ML estimates for known or invented materials.

ML-r2SCAN+rVV10 gives the tetragonal LaOF(001)/cubic ZnSe(100) interface (remark: this method failed a lab check) a work of separation per unit area of 0.9 J m⁻².
ML-r2SCAN with HSE06 band edges gives a Re2P contact to diamond(110) (remark: this method failed a lab check) a Φ_Bn of 4.4 eV.
ML-r2SCAN with HSE06's shift gives glassy SnGe (atomic ratio Sn:Ge = 12:88) (remark: a learned potential made the glass; this method failed a lab check) a predicted Tauc gap of 0.3 eV.
ML-r2SCAN+rVV10 predicts that C2/m CuAl(001) on Ia-3 In2O3(100) (remark: this method failed a lab check) has a work of separation per unit area of 2.6 J m⁻².